A fitted model's guesses for real and hypothetical materials.

Calculations on ZnSiO3 (I-4m2) with ML-hybrid DFT (HSE06) yield an E_form of -2.33 eV per atom.
With ML-DFT (r2SCAN), we obtain for ThSc₂W₂N₆ (P2₁/c) an E_form of -1.41 eV per atom.
With ML-DFT (r2SCAN), we obtain for Y₂Pt₂Al₃ (C2/m) an E_form of -1.09 eV per atom.
Calculations on BaMnPt2 (P4/mmm) with ML-DFT (r2SCAN) yield an E_form of -0.66 eV per atom.
With ML-r2SCAN+rVV10, we obtain for Rb₈Ge₉P₁₂ (Pm) an E_form of -0.38 eV per atom.
Calculations on Cu15Pd8Rh4Au5 (P42/n) with ML-DFT (r2SCAN) yield an E_form of -0.05 eV per atom.
With ML-r2SCAN+rVV10, we obtain for Sr₂Sn₂Bi₂RhAu₂ (P4mm) an E_form of -0.56 eV per atom.
With ML-DFT (r2SCAN), we obtain for Hf₅Si₂Bi₂ (Cmce) an E_form of -0.59 eV per atom.
Calculations on C₁₆H₁₃FN₂O₂ (P1̄) with ML-r2SCAN+rVV10 yield an E_form of -0.17 eV per atom.
Calculations on C₁₈H₄₈Sr₄N (P6₃/mmc) with ML-r2SCAN+rVV10 yield an E_form of -0.26 eV per atom.
Calculations on Ba4Sr6Se5S5 (P1) with ML-DFT (r2SCAN) yield an E_form of -2.38 eV per atom.
Calculations on C₆H₆CrCl₄Pd₂ (P2₁2₁2₁) with ML-r2SCAN+rVV10 yield an E_form of -0.32 eV per atom.
With ML-DFT (r2SCAN), we obtain for Ti4Rh2Pd3 (C2/m) an E_form of -0.63 eV per atom.
Calculations on Pt3S2 (Cmce) with ML-r2SCAN+rVV10 yield an E_form of -0.31 eV per atom.
Calculations on Rh₂Zn₂H (Cmce) with ML-DFT (r2SCAN) yield an E_form of -0.31 eV per atom.
Calculations on Co₂InSb₅ (P2₁/c) with ML-r2SCAN+rVV10 yield an E_form of -0.04 eV per atom.
With ML-r2SCAN+U, we obtain for SnMn₃O₉ (P1̄) an E_form of -1.56 eV per atom.
With ML-DFT (r2SCAN), we obtain for Ni21Pt2Si6 (Fm-3m) an E_form of -0.39 eV per atom.
With ML-r2SCAN+rVV10, we obtain for GeLu₂Te₄ (Pnma) an E_form of -1.06 eV per atom.
With ML-r2SCAN+rVV10, we obtain for GaCrTe₃ (R3̄) an E_form of -0.35 eV per atom.
With ML-DFT (r2SCAN), we obtain for SrRh₂Al₂ (Pn3̄m) an E_form of -0.76 eV per atom.
Calculations on Zn₃PdPt₈Au₄ (Cc) with ML-DFT (r2SCAN) yield an E_form of -0.21 eV per atom.
With ML-DFT (r2SCAN), we obtain for CaAgAu (C2/m) an E_form of -0.54 eV per atom.
With ML-DFT (r2SCAN), we obtain for CuSi₆ (Cmmm) an E_form of 0.09 eV per atom.
With ML-DFT (r2SCAN), we obtain for NaPdF₃ (Pnma) an E_form of -2.07 eV per atom.
Calculations on Li₇Co₂Bi₃ (P3̄m1) with ML-r2SCAN+D4 yield an E_form of -0.27 eV per atom.
With ML-r2SCAN+U, we obtain for Al4V3O21F8 (Pbca) an E_form of -2.11 eV per atom.
With ML-r2SCAN+rVV10, we obtain for Cs(OF₂)(PF₆) (P2₁/c) an E_form of -2.29 eV per atom.
With ML-DFT (r2SCAN), we obtain for La₂SiO₂N₂ (Pnma) an E_form of -2.53 eV per atom.
With ML-r2SCAN+rVV10, we obtain for Y2P4RuPt4O13 (I4/m) an E_form of -2.12 eV per atom.
With ML-DFT (r2SCAN), we obtain for Mg₃CdCa₂W₂O₁₂ (I4̄2m) an E_form of -2.70 eV per atom.
With ML-DFT (r2SCAN), we obtain for Y2Ru3Zr (R-3m) an E_form of -0.41 eV per atom.